Estimated by a model fitted to DFT

estimated r²SCAN+rVV10 gives TaN(10-10) [P-62m] on Ba2TiO4(010) (remark: this method failed a lab check: work of separation) a separation work of 1.8 J/m2.
estimated r²SCAN+rVV10 gives AlTi4N3(0001) on AlB2(10-11) a separation work of 4.8 J/m2.
estimated r²SCAN+rVV10 predicts that YCo5(0001) on TiN(100) has a separation work of 2.7 J/m2.
estimated r²SCAN+rVV10 gives Fm-3m ScS(100) on I4/m Ba2CaWO6(001) (remark: this method failed a lab check: work of separation) a separation work of 1 J/m2.
estimated r²SCAN+rVV10 gives R-3m Bi(01-12) on P6/mmm HfB2(10-11) a separation work of 1.8 J/m2.
estimated r²SCAN+rVV10 predicts that TaRu(101) on Pd4Se(110) has a separation work of 4.7 J/m2.
estimated r²SCAN+rVV10 predicts that ZnSiAs2(101) on cubic CdS(100) has a separation work of 0.8 J/m2.
estimated r²SCAN+rVV10 predicts that Y2C3(100) on Ba3In2O6(001) (remark: this method failed a lab check: work of separation) has a separation work of 1.3 J/m2.
estimated r²SCAN+rVV10 gives Ac(111) on BaMg2As2(0001) (remark: this method failed a lab check: work of separation) a separation work of 1.2 J/m2.
estimated r²SCAN+rVV10 predicts that R-3m RbLaO2(0001) on Fm-3m GeTe(111) has a separation work of 0.3 J/m2.
estimated r²SCAN+rVV10 predicts that Pm-3n Nb3Sn(111) on Im-3m Li(111) has a separation work of 2 J/m2.
estimated r²SCAN+rVV10 predicts that LaSn3(100) on TiSe(10-10) has a separation work of 1.1 J/m2.
estimated r²SCAN+rVV10 predicts that IrO2(100) on RbLaSe2(10-14) (remark: this method failed a lab check: work of separation) has a separation work of 1.4 J/m2.
estimated r²SCAN+rVV10 predicts that R-3m Ti8C5(0001) on P63/mmc Tm(0001) has a separation work of 3.7 J/m2.
estimated r²SCAN+rVV10 predicts that Zn(10-10) on IrO2(101) has a separation work of 2.2 J/m2.
estimated r²SCAN+rVV10 predicts that ScSe(100) on Hf3Te2(001) has a separation work of 0.6 J/m2.